{"formula": "YOF (0001) [R-3m] on BaTiO3 (100) [Amm2], fit 3", "xc": "ML-r2SCAN+rVV10 with HSE06 band edges", "valence band offset Ev(YOF) − Ev(BaTiO3) [eV]": -0.19}
{"formula": "CdSe (100) [F-43m] on Tb3TaO7 (110) [Cmcm], fit 2", "xc": "ML-r2SCAN+rVV10 with HSE06 band edges", "remark": "4f levels left out", "valence band offset Ev(CdSe) − Ev(Tb3TaO7) [eV]": 1.70}
{"formula": "LaGaO3 (100) [Pnma] on ZnGa2Te4 (100) [I-4]", "xc": "ML-r2SCAN+rVV10 with HSE06 band edges", "valence band offset Ev(LaGaO3) − Ev(ZnGa2Te4) [eV]": -2.10}
{"formula": "MgTe2O5 (010) [Pbcn] on GaAs (100) [F-43m]", "xc": "ML-r2SCAN+rVV10 with HSE06 band edges", "valence band offset Ev(MgTe2O5) − Ev(GaAs) [eV]": -1.78}
{"formula": "BiNbO4 (110) [Pnna] on ScPO4 (100) [I41/amd]", "xc": "ML-r2SCAN+rVV10 with HSE06 band edges", "valence band offset Ev(BiNbO4) − Ev(ScPO4) [eV]": 0.69}
{"formula": "Ba3SiO5 (001) [I4/mcm] on BaTiO3 (100) [P4mm]", "xc": "ML-r2SCAN+rVV10 with HSE06 band edges", "valence band offset Ev(Ba3SiO5) − Ev(BaTiO3) [eV]": 1.02}
{"formula": "ZnPdF6 (01-12) [R-3] on CrCl3 (0001) [R-3]", "xc": "ML-r2SCAN+rVV10 with HSE06 band edges", "valence band offset Ev(ZnPdF6) − Ev(CrCl3) [eV]": -2.22}
{"formula": "KBr (100) [Fm-3m] on CdS (10-10) [P63mc]", "xc": "ML-r2SCAN+rVV10 with HSE06 band edges", "valence band offset Ev(KBr) − Ev(CdS) [eV]": -1.19}